Machine-learning estimates for possibly hypothetical materials.

melt-quenched amorphous Ge$_{34}$Ga$_{7}$S$_{59}$ by ML-r2SCAN+D3 (remark: a learned potential made the glass) -> estimated bandgap energy with band tails omitted 2.1 eV
melt-quenched amorphous 34.1Al$_{2}$O$_{3}$-28.5In$_{2}$O$_{3}$-37.4SnO$_{2}$ (mol%) by ML-r2SCAN+rVV10 (remark: a learned potential made the glass) -> density ρ 5.5 g/cc